Surrogate-model predictions

| crystal | symmetry | case | method | remark | result |
|---|---|---|---|---|---|
| diamond-cubic germanium | Fd3̄m | B_Ge-Pt_Ge pair | surrogate HSE | - | association energy (B_Ge′ + Pt_Ge• -> (B_Ge–Pt_Ge)×, positive if bound) 0.2 eV |
| β-gallium sesquioxide | C2/m | Fe_Ga-Crᵢ pair | ML-predicted HSE | - | association energy (Fe_Ga′ + Crᵢ• -> (Fe_Ga–Crᵢ)×, positive if bound) 0.85 eV |
| β-Si3N4 | P63/m | B on Si's site next to Cd on Si's site | surrogate HSE | shallow levels aren't counted | acceptor ionization energy (0/1-) 0.78 eV |
| rutile titanium(IV) oxide | P4₂/mnm | Fe_Ti-Kᵢ pair | surrogate HSE | shallow levels aren't counted | (1+/0) level relative to the valence band maximum 0.94 eV |
| zirconium(IV) oxide (ZrO₂) | P4₂/nmc | interstitial Sn (Snᵢ) diffusion, tetragonal, q = 0 | ML-predicted HSE | - | migration barrier 1.23 eV |
| indium gallium zinc oxide (InGaZnO₄) | P2/m | B_Ga-La_Ga pair, an ordered alloy | ML-HSE | - | association energy (B_Ga× + La_Ga× -> (B_Ga–La_Ga)×, positive if bound) 0.51 eV |
| w-aluminium nitride | - | Ba_Al-Zr_Al pair | estimated HSE | shallow levels aren't counted | (2+/1+) level relative to the valence band maximum 0.65 eV |
| diamond cubic elemental silicon | Fd3̄m | Mg_Si-Cuᵢ pair | ML-HSE | - | association energy (neutral pair from neutral constituents, positive if bound) 1.74 eV |
| quartz (silicon(IV) oxide) | P3₂21 | B_Si-Lu_Si pair | ML-estimated HSE | - | association energy (Fermi energy at the valence band edge, positive if bound) 1.51 eV |
| 4H-carborundum | P6₃mc | Be_C-Sc_Si pair | ML-HSE | - | association energy (Fermi energy at the conduction band edge, positive if bound) -1.51 eV |
| alpha-aluminum(III) oxide | - | Br_O-Si_Al pair | estimated HSE | - | association energy (Fermi energy at the valence band edge, positive if bound) -0.63 eV |
| α-tin(II) oxide | - | Si_Sn-V_Sn pair | estimated HSE | - | association energy (Si_Sn× + V_Sn′′ -> (Si_Sn–V_Sn)′′, positive if bound) 0.19 eV |